# Approximate values from a learned model for known or invented materials

Crystal	Symmetry	Functional	Result
HgCu₃V₂	#194	ML-r2SCAN	elastic tensor component C13 83 GPa
NaMg₂	#62	ML-r2SCAN	square root of the mean-square Fermi velocity 8.9 ×10⁵ m/s